Source of all values: a machine-learned model estimating the named method's output, not calculations or measurements. Some random noise has been added.

The ML-predicted HSE06 number for the total complex binding energy (summed formation energies of the neutral constituents minus that of the neutral cluster) of the vacancy-centred GaIn3V cluster in Ge is 4.0 eV.
If ML-predicted HSE06 is used for one Cr atom in place of a host Si atom directly beside substitutional Y on the Si site in silicon (remark: all defects neutral), the resulting pairwise binding energy is 2.7 eV.
Evaluating the pair dissociation energy (energy needed to split the neutral pair into isolated neutral defects) for Pt at an interstitial site adjacent to the F_Ge substitutional defect in SiGe (F-43m) with ML-predicted HSE06 gives 2.81 eV.
In the case of Sb substituting for Ge and Br substituting for Ge in adjacent positions in the Ge (Fd-3m) lattice, the defect-pair binding energy (all species neutral, positive for attraction) from ML-predicted HSE06 is 1.8 eV.
